Estimated by a model fitted to DFT

ML-r2SCAN+rVV10 predicts that Cmcm ScGe2(010) on C2/m HgCdO2(11-1) (remark: this method failed a lab check: work of separation) has a work of separation of 2.7 J/m².
ML-r2SCAN+rVV10 predicts that the hexagonal Nb3S4(10-10)/orthorhombic Ir2Si(010) interface has a work of separation of 2.4 J/m².
ML-r2SCAN+rVV10 predicts that the cubic YPd3(111)/tetragonal BaHfN2(001) interface (remark: this method failed a lab check: work of separation) has a work of separation of 1.2 J/m².
ML-r2SCAN+rVV10 gives the cubic YPt3(110)/rhombohedral CaCN2(11-20) interface (remark: this method failed a lab check: work of separation) a work of separation of 1.5 J/m².
ML-r2SCAN+rVV10 gives Pbcm CaNb2O4(010) on I-42d CuAlS2(101) a work of separation of 1 J/m².
ML-r2SCAN+rVV10 predicts that the cubic ZrRu(100)/α-MoB(001) interface has a work of separation of 5.5 J/m².
ML-r2SCAN+rVV10 predicts that the cubic CuI(110)/orthorhombic SrSnO3(001) interface has a work of separation of 0.9 J/m².
ML-r2SCAN+rVV10 gives Pmc21 AlGaN2(010) [wurtzite (10-10)] on R-3m Tl2O(0001) a work of separation of 0.7 J/m².
ML-r2SCAN+rVV10 predicts that the fcc Ac(111)/hexagonal NbAu2(10-10) interface has a work of separation of 2.9 J/m².
ML-r2SCAN+rVV10 predicts that the cubic AcH2(110)/hexagonal Be(0001) interface has a work of separation of 1.6 J/m².
ML-r2SCAN+rVV10 gives Pb(111) deposited on YF3(010) (β-YF3 type) (remark: this method failed a lab check: a work of adhesion's change between two substrates) a work of separation of 0.3 J/m².
ML-r2SCAN+rVV10 predicts that the tetragonal Ba2SnO4(001)/rock-salt MgO(100) interface has a work of separation of 0.8 J/m².
ML-r2SCAN+rVV10 gives the cubic NbN(100)/cubic Mo3Ge(100) interface a work of separation of 3.1 J/m².
ML-r2SCAN+rVV10 gives the orthorhombic Co2Si(100)/orthorhombic Nb2B3(010) interface a work of separation of 5.7 J/m².
ML-r2SCAN+rVV10 predicts that the NaCl-type LaBi(100)/rhombohedral BaSnF6(01-12) interface (remark: this method failed a lab check: work of separation) has a work of separation of 0.8 J/m².
ML-r2SCAN+rVV10 gives the ZrSi2-type HfGe2(010)/cubic CaSe(100) interface (remark: this method failed a lab check: work of separation) a work of separation of 0.6 J/m².
ML-r2SCAN+rVV10 predicts that Ir(001) deposited on Mo2C(111) (ζ-Fe2N type) (remark: this method has passed no lab check, and failed one on pairs that react) has a work of separation of 4.6 J/m².
ML-r2SCAN+rVV10 predicts that the rhombohedral RbSmO2(0001)/zircon-type YVO4(100) interface has a work of separation of 0.5 J/m².
ML-r2SCAN+rVV10 predicts that the cubic SrF2(111)/rhombohedral BaSnF6(11-20) interface has a work of separation of 0.6 J/m².
ML-r2SCAN+rVV10 gives the hexagonal La(0001)/cubic ScN(100) interface (remark: this method failed a lab check: work of separation) a work of separation of 1.6 J/m².
ML-r2SCAN+rVV10 gives La(111) deposited on Si2N2O(010) (sinoite type) (remark: this method failed its lab check) a work of separation of 2.6 J/m².
ML-r2SCAN+rVV10 predicts that the tetragonal MoO2(100)/rhombohedral AgScO2(0001) interface (remark: this method failed a lab check: work of separation) has a work of separation of 1 J/m².
ML-r2SCAN+rVV10 predicts that the cubic LaZn(110)/tetragonal PdHg(111) interface has a work of separation of 2.8 J/m².
ML-r2SCAN+rVV10 gives P63/mmc AuSn(10-11) on P4/mmm SrNb4O6(001) a work of separation of 1.2 J/m².